glassy Ge0.85Ti0.09Ta0.06O1.853N0.118 was studied in ML-r²SCAN (remark: a learned potential made the glass), where its form. energy equals -2.15 eV/atom.
Within ML-r²SCAN+D3, glassy Mg15Ga6Te79 (remark: a learned potential made the glass) is found to have a form. energy of -0.17 eV/atom.
glassy Si0.85Sr0.15O1.3N0.367 was studied in ML-r²SCAN (remark: a learned potential made the glass), where its form. energy equals -2.51 eV/atom.
Within ML-r²SCAN+D3, glassy Si17S28Se55 (remark: a learned potential made the glass) is found to have a form. energy of -0.21 eV/atom.
Within ML-r²SCAN+D3, glassy Ge30Si13As23Se34 (remark: a learned potential made the glass) is found to have a form. energy of -0.07 eV/atom.
glassy Si0.55Ti0.45O1.455N0.364 was studied in ML-r²SCAN (remark: a learned potential made the glass), where its form. energy equals -2.52 eV/atom.
glassy Ge15Ga6S75Se4 was studied in ML-r²SCAN+D3 (remark: a learned potential made the glass), where its form. energy equals -0.15 eV/atom.
Si0.58Ta0.28Y0.14OxNy glass (N/(N+O) = 0.38) was studied in ML-r²SCAN (remark: a learned potential made the glass), where its form. energy equals -2.25 eV/atom.
glassy Ga19Se7Te74 was studied in ML-r²SCAN+D3 (remark: a learned potential made the glass), where its form. energy equals -0.09 eV/atom.
glassy Si15Ge11Te74 was studied in ML-r²SCAN+D3 (remark: a learned potential made the glass), where its form. energy equals 0.06 eV/atom.
Within ML-r²SCAN+D3, glassy Ge44S41Te15 (remark: a learned potential made the glass) is found to have a form. energy of -0.14 eV/atom.
Within ML-r²SCAN+D3, glassy As28Ga14Ge6Te36S16 (remark: a learned potential made the glass) is found to have a form. energy of -0.12 eV/atom.
amorphous As83Sr17 oxide was studied in ML-r²SCAN (remark: a learned potential made the glass), where its form. energy equals -2.00 eV/atom.
Within ML-r²SCAN+D3, glassy Si14Sb9Te63Se14 (remark: a learned potential made the glass) is found to have a form. energy of -0.03 eV/atom.
Within ML-r²SCAN, amorphous Si44La36V20 oxynitride with 15% N (remark: a learned potential made the glass) is found to have a form. energy of -2.90 eV/atom.
Within ML-r²SCAN, glassy Al0.73Ta0.27O1.615N0.103 (remark: a learned potential made the glass) is found to have a form. energy of -2.93 eV/atom.
Within ML-r²SCAN+D3, amorphous As17Se83 (remark: a learned potential made the glass) is found to have a form. energy of 0.05 eV/atom.
amorphous Sr51Al40Si9 oxide was studied in ML-r²SCAN (remark: a learned potential made the glass), where its form. energy equals -3.17 eV/atom.
glassy Ge21Te79 was studied in ML-r²SCAN+D3 (remark: a learned potential made the glass), where its form. energy equals 0.08 eV/atom.
Al0.53Si0.29Sr0.18OxNy glass (N/(N+O) = 0.06) was studied in ML-r²SCAN (remark: a learned potential made the glass), where its form. energy equals -3.00 eV/atom.
glassy 72.7SiO2-21.2Y2O3-6.1TiO2 (mol%) was studied in ML-r²SCAN (remark: a learned potential made the glass), where its form. energy equals -3.23 eV/atom.
glassy Ga7Si6S55Te32 was studied in ML-r²SCAN+D3 (remark: a learned potential made the glass), where its form. energy equals -0.16 eV/atom.
glassy As63Te37 was studied in ML-r²SCAN+D3 (remark: a learned potential made the glass), where its form. energy equals 0.12 eV/atom.
Within ML-r²SCAN, amorphous As68Mg32 oxide (remark: a learned potential made the glass) is found to have a form. energy of -2.19 eV/atom.